Q: What does ML-r²SCAN give for amorphous Sc-Hf-O (cation ratio Sc:Hf = 87:13) (remark: a learned potential made the glass)?
A: The static dielectric constant is 20.6.